## Hf2O(NbO4)2 in Cmce, orthorhombic
ML-DFT (r2SCAN) results
n: 2.19

## BaCa2Ge3 in P4/mmm, tetragonal
ML-DFT (r2SCAN) results
interband part of Im ε(ω) at a photon energy of 0.5 eV: 28.6

## V2Pd9Sn in P-62m, hexagonal
ML-DFT (r2SCAN) results
mean sound speed: 2.71 km s⁻¹

## LiVF6 in P-31c
ML-DFT (r2SCAN) results
E(VB) − E(VB−1): 0.000 eV

## MnRu6Cu in Fm-3m, cubic
ML-DFT (r2SCAN) results
remark: probably metallic, and in good metals electrons carry most of the heat
κ_min: 1.25 W/(m·K)

## orthorhombic chromium arsenide
ML-DFT (r2SCAN) results
vibrational free energy F_vib at T = 1000 K: -355 meV per atom

## Ca2CoHfO6 in P2_1/c, monoclinic
ML-r²SCAN+U results
electron DOS mass m_de: 3.4 mₑ

## Y3O3Se in R-3, rhombohedral
ML-DFT (r2SCAN) results
B/G ratio: 1.79